Y6Mg2SN (Fm-3m) was studied in ML-r²SCAN, where its visible transmittance T_vis at a film thickness of 10 nm equals 28.4 %.